Neural-network predictions for materials that may not exist (not first-principles results).

Compound, Space group, System, Method, Remark, Result
"film of AlAs(110) on KNbO₃(010), fit 2", -, -, ML-r2SCAN+rVV10 with HSE06 band edges, -, band offset VBM(AlAs) − VBM(KNbO₃) 3.21 eV
Pd3W5, Im-3m, (411) surface, ML-RPBE, -, RPBE adsorption energy of CO -1.79 eV
amorphous Si55Sc26Y13B6 oxynitride with 50% N, -, -, ML-r2SCAN+rVV10, a learned potential made the glass, E_form -2.29 eV/atom
ZnTl₂I₄, "P2₁, #4", -, ML-r2SCAN+rVV10, -, shear modulus G 5.9 GPa
Sc₅SbTe₄, "Immm, #71", (0 0 1) slab, ML-r2SCAN+rVV10, -, WF 3.28 eV
amorphous TaTbO4 on GaP, -, -, ML-r2SCAN with hybrid band edges, a learned potential made the glass; this method failed a lab check; 4f levels left out, band offset CBM(TaTbO₄) − CBM(GaP) 1.13 eV
"film of KI(100) on SrCO₃(100), fit 2", -, -, ML-r2SCAN+rVV10 with HSE06 band edges, -, band offset VBM(KI) − VBM(SrCO₃) 1.11 eV
In3AsSe3, Pmn21, at 300 K, ML-r2SCAN+rVV10, -, lattice thermal conductivity κ_pure of isotopically pure material 2.30 W/m·K
germanium disulphide (GeS₂), "I4̄3m, #217", point defect Cl_S, "an ML model of the study of a defect (r2SCAN+rVV10, against HSE06's band edges)", further charges may be stable, "defect formation energy (DFE) with E_F at the center of the band gap, under defect-favoring growth conditions 1.05 eV"
monoclinic zinc diarsenide, -, point defect Te_As, ML-r2SCAN with HSE06 band edges, further charges may be stable, acceptor level (0/−) above E_v 0.78 eV
"a-SiO₂/(Nd,Li)O_x/a-HfO₂ (interlayer with Nd:Li = 50:50 and 3.6×10¹⁴ cations cm⁻²)", -, -, ML-DFT (r2SCAN), a learned potential made the glass; this method failed a lab check; the HfO2 is largely crystalline, V_th shift -0.751 V
HoNiSb, F-43m, Sb on Ho's site, ML-DD-RSH-CAM, further charges may be stable; 4f levels left out, acceptor level (0/−) above E_v 0.50 eV